1. Rb3Fe2HgMo6Br22 in P1, #1: ML-r2SCAN+U+rVV10 electron mass parallel to the c-axis 17 m0